Surrogate-model predictions

1. C2/m Nb6C5(11-1) on P63/mmc Re(0001): ML-predicted r2SCAN+rVV10 ideal work of separation 4.06 J/m2
2. Pnma K$_{2}$SO$_{4}$(100)/Pbcn MgNb$_{2}$O$_{6}$(100): ML-predicted r2SCAN+rVV10 ideal work of separation 1.14 J/m2
3. Fm$\bar{3}$m YSb(100)/Fm$\bar{3}$m MgO(100): ML-predicted r2SCAN+rVV10 (remark: this method failed a lab check: work of separation) ideal work of separation 0.57 J/m2
4. Fm$\bar{3}$m CoSi$_{2}$(110)/Pm$\bar{3}$m LaAlO$_{3}$(110): ML-predicted r2SCAN+rVV10 (remark: this method failed a lab check: work of separation) ideal work of separation 1.81 J/m2
5. I4/mmm NbGa$_{3}$(001)/Pm$\bar{3}$m Sr$_{3}$SnO(100): ML-predicted r2SCAN+rVV10 ideal work of separation 1.65 J/m2
6. I4/mmm MoSi$_{2}$(001)/Pnma CoB(001): ML-predicted r2SCAN+rVV10 ideal work of separation 4.44 J/m2
7. Fm-3m ZrN(100) on Fd-3m YRh2(110): ML-predicted r2SCAN+rVV10 ideal work of separation 2.8 J/m2
8. I$\bar{4}$2d ZnGeAs$_{2}$(110)/P3$_{1}$21 BeF$_{2}$(10$\bar{1}$1): ML-predicted r2SCAN+rVV10 ideal work of separation 0.38 J/m2
9. P-6m2 MoP(10-11) on Fd-3m LaRu2(111): ML-predicted r2SCAN+rVV10 ideal work of separation 2.79 J/m2
10. P6/mmm LaGa2(10-11) on P-3m1 PtTe2(0001): ML-predicted r2SCAN+rVV10 ideal work of separation 1.05 J/m2
11. I4/mmm ZrH$_{2}$(112)/Cmcm LaRh(010): ML-predicted r2SCAN+rVV10 ideal work of separation 1.89 J/m2
12. P6$_{3}$/mmc Ta$_{2}$AlC(0001)/P4/mmm CoPt(001): ML-predicted r2SCAN+rVV10 ideal work of separation 6.05 J/m2
13. P-3m1 Ni2In3(10-10) on I-42d MgSiAs2(110): ML-predicted r2SCAN+rVV10 (remark: this method failed a lab check: work of separation) ideal work of separation 1.96 J/m2
14. Fm$\bar{3}$m Ag(110)/P6$_{3}$mc CdSe(0001)A: ML-predicted r2SCAN+rVV10 (remark: this method failed a lab check: work of separation) ideal work of separation 0.96 J/m2
15. F-43m InSb(110) on R-3m CaCN2(01-12): ML-predicted r2SCAN+rVV10 ideal work of separation 0.3 J/m2
16. Pd(111)/B-ended aluminium diboride-structured ZrB$_{2}$(0001): ML-predicted r2SCAN+rVV10 (remark: this method has passed no lab check, and failed one on pairs that react) ideal work of separation 4.66 J/m2
17. P6$_{3}$mc Ru$_{7}$B$_{3}$(10$\bar{1}$0)/Fm$\bar{3}$m LaTe(100): ML-predicted r2SCAN+rVV10 ideal work of separation 2.75 J/m2
18. P6$_{3}$/mmc Mg(0001)/I4$_{1}$/a SrMoO$_{4}$(001): ML-predicted r2SCAN+rVV10 (remark: this method failed a lab check: work of separation) ideal work of separation 0.59 J/m2
19. Fdd2 Y$_{3}$Ge$_{5}$(010)/Fm$\bar{3}$m LaS(100): ML-predicted r2SCAN+rVV10 ideal work of separation 1.19 J/m2
20. CuZn(110)/Ca-ended orthorhombic perovskite-structured CaTiO$_{3}$(010): ML-predicted r2SCAN+rVV10 (remark: this method failed a lab check: a work of adhesion's change between two substrates) ideal work of separation 0.86 J/m2
21. P4/mmm TiAl(001)/P6$_{3}$mc ZnS(10$\bar{1}$0): ML-predicted r2SCAN+rVV10 (remark: this method failed a lab check: work of separation) ideal work of separation 2.8 J/m2
22. P$\bar{6}$m2 TaN(10$\bar{1}$0)/P6$_{3}$/mmc Re(10$\bar{1}$1): ML-predicted r2SCAN+rVV10 ideal work of separation 3.4 J/m2
23. Pnma NaMgF3(001) on Pnma MoO3(100): ML-predicted r2SCAN+rVV10 ideal work of separation 0.2 J/m2
24. I4/mcm W2B(101) on I4/mmm Hf3Te2(001): ML-predicted r2SCAN+rVV10 ideal work of separation 1.38 J/m2